Estimates from a network trained on simulations for real and hypothetical materials (not first-principles results)

ZrSn2Cu (110) surface (I4/mmm, No. 139) by ML-DFT-r2SCAN -> surface energy σ 1.13 J m-2
AuTl7Ga24O48 (11-1) surface (P1, No. 1) by ML-DFT-r2SCAN -> surface energy σ 0.95 J m-2
TlPb26S26F (210) surface (Fm-3m, No. 225) by ML-DFT-r2SCAN -> surface energy σ 0.30 J m-2
YI2In (111) surface (Fm-3m, No. 225) by ML-DFT-r2SCAN -> surface energy σ 0.06 J m-2